# ML estimates (not simulated directly)

Crystal  Symmetry  Method  Formation energy [eV/atom]
rhombohedral MgTiGa2Ge3  R-3m, No. 166  ML-r2SCAN  -0.17
orthorhombic Zr3Zn2  Immm, No. 71  ML-r2SCAN+rVV10  -0.20
Ca3AlN3  P63/m  ML-r2SCAN+rVV10  -1.19
TlLaSnBr6  C2/m  ML-r2SCAN+rVV10  -1.45
Hg3Ba2SrTi3Ta3O18  P3m1  ML-r2SCAN+rVV10  -2.87
orthorhombic ZrTaO4  Cmmm, No. 65  ML-r2SCAN+U  -3.29
triclinic NpHf2  P1, No. 1  ML-r2SCAN  0.08
triclinic PdTeI2  P-1, No. 2  ML-r2SCAN+rVV10  -0.26